ordered Mg0.4Hg0.6Se (I-4m2) by ML-r²SCAN+rVV10 and r²SCAN → effective g33 along the optimum direction 73 mV m/N